Task: estimate the ML-r2SCAN result for rhombohedral Sc3Si7Pd2 (R-3m, No. 166).
Answer: plasma frequency 3.4 eV

Q: What does ML-r2SCAN+rVV10 give for trigonal Nb2Si3BiTe3S4 (P3m1, No. 156)?
A: The plasma frequency is 1.9 eV.

Q: What does ML-r2SCAN give for LaPdAu5 (I-4m2)?
A: The plasma frequency is 4.0 eV.

Task: estimate the ML-r2SCAN result for La2Ga2Ge (P4/mbm).
Answer: plasma frequency 2.8 eV

Q: What does ML-r2SCAN give for tetragonal Hf2Zn3NiAg3Pd9 (P4/mmm, No. 123)?
A: The plasma frequency is 3.3 eV.

Q: What does ML-r2SCAN give for monoclinic Y5In2Cu3Ni3Pd2S20 (P2/m, No. 10)?
A: The plasma frequency is 1.2 eV.

Task: estimate the ML-r2SCAN result for tetragonal CaLaInO2 (I4mm, No. 107).
Answer: plasma frequency 4.0 eV

Task: estimate the ML-r2SCAN result for YHf4Ru5 (P4/mmm).
Answer: Drude plasma frequency calculated with r2SCAN 4.4 eV

Task: estimate the ML-r2SCAN result for IrCuGa (P-6m2).
Answer: plasma frequency 6.2 eV

Q: What does ML-r2SCAN give for La2Fe5NiIrRh3 (R3m)?
A: The plasma frequency is 2.6 eV.

Q: What does ML-r2SCAN give for cubic FeBe2Si (F-43m, No. 216)?
A: The plasma frequency is 4.2 eV.

Q: What does ML-r2SCAN give for ZnNiY2 (Cmcm)?
A: The Drude plasma frequency calculated with r2SCAN is 3.4 eV.

Q: What does ML-r2SCAN give for monoclinic Ca3Ag4Ga2 (C2/m, No. 12)?
A: The plasma frequency is 4.0 eV.

Q: What does ML-r2SCAN give for orthorhombic Nb8Fe (Pnma, No. 62)?
A: The plasma frequency is 4.5 eV.

Q: What does ML-r2SCAN give for orthorhombic CaMgAu2 (Amm2, No. 38)?
A: The plasma frequency is 5.5 eV.

Task: estimate the ML-r2SCAN+rVV10 result for orthorhombic Ag5PTe2Se4 (Amm2, No. 38).
Answer: plasma frequency 1.9 eV

Task: estimate the ML-r2SCAN result for AlNi4Ag (Cmcm).
Answer: plasma frequency 4.3 eV

Task: estimate the ML-r2SCAN result for BaSr4Y4Al5In7 (P3m1).
Answer: plasma frequency 1.9 eV

Q: What does ML-r2SCAN give for tetragonal LaZrAuZn (P4mm, No. 99)?
A: The plasma frequency is 3.7 eV.

Q: What does ML-r2SCAN give for Ba2Yb3B6Pt4Rh9 (Cmme)?
A: The plasma frequency is 2.1 eV.

Q: What does ML-r2SCAN give for Mg4TaV3N8 (R-3m)?
A: The plasma frequency is 2.5 eV.

Q: What does ML-r2SCAN give for tetragonal Pd8Rh2Bi (I41/amd, No. 141)?
A: The plasma frequency is 3.6 eV.

Task: estimate the ML-r2SCAN result for CaFPt2Si2 (P2/c).
Answer: plasma frequency 3.6 eV

Task: estimate the ML-r2SCAN result for PtZr5Al3 (P63/mcm).
Answer: plasma frequency 2.9 eV